Machine-learning estimates, not calculations

ML-predicted HSE06 predicts that a single Mn atom replacing Hf paired with a single Ni interstitial at nearest-neighbour distance in monoclinic HfO2 has a binding energy (positive if they attract) (Mn_Hf(-2) + Ni_i(0) → Mn_Hf–Ni_i(-2)) of 0.9 eV.
ML-estimated HSE06 gives Ga on O's site next to Ta on Zr's site in monoclinic ZrO2 (remark: shallow levels aren't counted) a ε(0/-1) − E_V of 3.78 eV.
ML-estimated HSE06 gives the nearest-neighbour pair of P occupying one Al site and a single Fe atom replacing Al in wurtzite AlN (remark: shallow levels aren't counted) a ε(+2/+1) referenced to the valence band edge of 2.1 eV.
ML-r2SCAN predicts that Si in interstitial configuration [+4] in CaF2 [Fm-3m] (fluorite-type) has a kinetic barrier to long-range diffusion of 2.29 eV.